Surrogate-model predictions for real and hypothetical materials:

- BaCu3NiIr in P312: ML-r2SCAN+rVV10 shear modulus of elasticity 37 GPa
- monoclinic LaInGeS4 in P2_1, no. 4, lanthanum-site magnesium, in the growth that favours it most: ML-r2SCAN+rVV10 with HSE06 band edges (remark: further charges may be stable) formation energy ΔEf with the Fermi level at the center of the bandgap 0.8 eV
- amorphous Mg28.8La16.9O54.2: ML-r2SCAN+rVV10 (remark: a learned potential made the glass) formation energy per atom (E_form) -3.2 eV per atom
- amorphous Zr91Na5Mg4 oxide: ML-r2SCAN (remark: a learned potential made the glass) εs 23